These calculated values have been blurred a little, so none is exact

| Compound | Space group | Case | Theory | Remark | Result |
|---|---|---|---|---|---|
| ordered Hf0.5Zr0.5O2 | Pc | vacancy–H complex (Vac_Hf–H_i), ordered alloy | approximate DFT-HSE06 | the host may rearrange around v_Hf–H_i(0); the host may rearrange around v_Hf(-1); v_Hf can rearrange into a lower defect | association energy for Vac_Hf′ + H_i• -> (Vac_Hf–H_i)× (> 0 is attractive) 1.58 eV |
| monoclinic ZrO2 | P21/c | Cl on O's site next to Ge on Zr's site | approximate DFT-HSE06 | - | association energy for neutral defects (> 0 is attractive) 2.25 eV |
| corundum Al2O3 | R-3c | interstitial Zr (Zr_i) diffusion, q = +2 | approximate DFT-r2SCAN | - | migration energy (E_m) parallel to [0 0 1] 2.87 eV |
| polar orthorhombic HfO2 | Pca21 | La–Ta complex (LaHf–TaHf) | approximate DFT-HSE06 | - | association energy for La_Hf′ + Ta_Hf× -> (La_Hf–Ta_Hf)′ (> 0 is attractive) 0.22 eV |